Surrogate-model predictions

We ran estimated r²SCAN+rVV10 on Pnnm Zr2Se(110) on P41212 SiO2(001) (remark: this method failed a lab check: work of separation) and found that its work of separation W_sep is 2.7 J m⁻².
When P42/mnm IrO2(101) on Pm-3m TbZn(100) is calculated with estimated r²SCAN+rVV10, the work of separation W_sep is 5.6 J m⁻².
When a film of YB4(100) on Ta(110) is calculated with estimated r²SCAN+rVV10, the work of separation W_sep is 3.1 J m⁻².
When Pm-3m YbHg(100) on P21/m HfS3(001) is calculated with estimated r²SCAN+rVV10 (remark: this method failed a lab check: work of separation), the work of separation W_sep is 2.2 J m⁻².
When a film of Ba2Nb5O9(001) on NbRu(111) is calculated with estimated r²SCAN+rVV10, the work of separation W_sep is 2.8 J m⁻².
We ran estimated r²SCAN+rVV10 on a film of SnTe(111) on hexagonal CdSe(0001)B and found that its work of separation W_sep is 0.8 J m⁻².
We ran estimated r²SCAN+rVV10 on F-43m InP(110) on R-3m LaCuO2(01-12) and found that its work of separation W_sep is 0.6 J m⁻².
We ran estimated r²SCAN+rVV10 on Li(110) on NbSi2(0001) (remark: this method has passed no lab check, and failed one on pairs that react) and found that its work of separation W_sep is 2 J m⁻².